Surrogate-model predictions

PdF4(110) (Fdd2)/Pb2OClF(001) (Cmme) interface / ML-r2SCAN+rVV10 / W_sep 1.35 J m⁻²
P63/mmc Ru(0001) on Pm-3m CoAl(110) / ML-r2SCAN+rVV10 / W_sep 5.02 J m⁻²